Estimated by a model fitted to DFT

[ML-estimated r2SCAN+rVV10] P63/mmc Ta3AlC2(0001) on Pm-3m RuAl(110): work of separation = 5.59 J/m^2
[ML-estimated r2SCAN+rVV10] hexagonal MgB2 (10-10)/rhombohedral NaInSe2 (11-20) junction (remark: this method failed a lab check: work of separation): work of separation = 1.31 J/m^2
[ML-estimated r2SCAN+rVV10] I41/amd Mo2N(101) on Pnnm CuSe2(101): work of separation = 3.7 J/m^2
[ML-estimated r2SCAN+rVV10] tetragonal TiAl3 (112)/cubic TbHg (100) junction: work of separation = 2.7 J/m^2
[ML-estimated r2SCAN+rVV10] fcc Co (110)/cubic CsBr (110) junction (remark: this method failed a lab check: work of separation): work of separation = 0.55 J/m^2
[ML-estimated r2SCAN+rVV10] perovskite GdGaO3 (001)/cubic GaP (110) junction: work of separation = 1.54 J/m^2
[ML-estimated r2SCAN+rVV10] chalcopyrite AgAlTe2 (110)/rhombohedral KPrO2 (10-14) junction: work of separation = 0.56 J/m^2
[ML-estimated r2SCAN+rVV10] P4/nmm LaSF(001) on I-42m Cu2CdGeSe4(001): work of separation = 0.8 J/m^2
[ML-estimated r2SCAN+rVV10] cubic SnF3 (111)/cuprite Cu2O (111) junction: work of separation = 0.65 J/m^2
[ML-estimated r2SCAN+rVV10] monoclinic Ni5Ge3 (100)/cubic Ge (111) junction (remark: this method failed a lab check: work of separation): work of separation = 2.52 J/m^2
[ML-estimated r2SCAN+rVV10] rhombohedral HgIn (11-20)/fcc Cu (110) junction: work of separation = 2.11 J/m^2
[ML-estimated r2SCAN+rVV10] antifluorite Ir2P (111)/hexagonal Zr5Al3C (10-11) junction: work of separation = 4.03 J/m^2
[ML-estimated r2SCAN+rVV10] tetragonal Mo5Si3 (100)/cubic FeNi3 (100) junction: work of separation = 5.16 J/m^2
[ML-estimated r2SCAN+rVV10] Pm-3m NiAl(110) on Pnma SrSnO3(001) (remark: this method failed a lab check: work of separation): work of separation = 2.15 J/m^2
[ML-estimated r2SCAN+rVV10] Na (110) coating on W5Si3 (101) (W5Si3 structure) (remark: this method has passed no lab check, and failed one on pairs that react): work of separation = 1.5 J/m^2
[ML-estimated r2SCAN+rVV10] P63/mcm Hf5Si3(10-10) on P-4m2 Si3Ge(110) [diamond structure (100)] (remark: this method failed a lab check: work of separation): work of separation = 3.33 J/m^2
[ML-estimated r2SCAN+rVV10] fcc Cu (111)/cubic YPo (100) junction: work of separation = 1.6 J/m^2
[ML-estimated r2SCAN+rVV10] rhombohedral YOF (0001)/monoclinic GdNbO4 (22-1) junction: work of separation = 1.42 J/m^2
[ML-estimated r2SCAN+rVV10] cubic ZrIr3 (111)/monoclinic Pd5B2 (100) junction: work of separation = 4.28 J/m^2
[ML-estimated r2SCAN+rVV10] Ti(0001) on CaWO4(112) (scheelite structure) (remark: this method failed a lab check: a work of adhesion's change between two substrates): work of separation = 2.32 J/m^2
[ML-estimated r2SCAN+rVV10] tetragonal Ta3B2 (110)/TiSi2 (010) [Fddd] junction: work of separation = 4.05 J/m^2
[ML-estimated r2SCAN+rVV10] monoclinic Pd7Se2 (001)/tetragonal Cu2CdSnS4 (001) junction (remark: this method failed a lab check: work of separation): work of separation = 1.25 J/m^2
[ML-estimated r2SCAN+rVV10] cubic MgPd (100)/cubic BaMoO3 (100) junction: work of separation = 1.7 J/m^2
[ML-estimated r2SCAN+rVV10] orthorhombic Al2TiO5 (011)/monoclinic HgCdO2 (100) junction: work of separation = 0.87 J/m^2
[ML-estimated r2SCAN+rVV10] rhombohedral Bi (0001)/hexagonal Hf3Al3C5 (0001) junction: work of separation = 1.24 J/m^2
[ML-estimated r2SCAN+rVV10] orthorhombic Pt3Ge2 (101)/orthorhombic Co2Si (100) junction: work of separation = 3.78 J/m^2
[ML-estimated r2SCAN+rVV10] tetragonal Ti4O5 (101)/MAX-phase Zr2InN (10-10) junction: work of separation = 1.94 J/m^2
[ML-estimated r2SCAN+rVV10] Fm-3m Pd(110) on P63/mmc MoTe2(0001) (remark: this method failed a lab check: work of separation): work of separation = 1.62 J/m^2
[ML-estimated r2SCAN+rVV10] Pnma ZrGe(010) on Fd-3m YNi2(111): work of separation = 2.73 J/m^2
[ML-estimated r2SCAN+rVV10] cubic V3Ge (111)/trigonal Pr2O2S (0001) junction (remark: this method failed a lab check: work of separation): work of separation = 2.4 J/m^2
[ML-estimated r2SCAN+rVV10] tetragonal K2PdCl4 (001)/rhombohedral Ga3PO7 (11-20) junction: work of separation = 0.74 J/m^2
[ML-estimated r2SCAN+rVV10] orthorhombic TiSi (110)/cubic BAs (110) junction (remark: this method failed a lab check: work of separation): work of separation = 1.6 J/m^2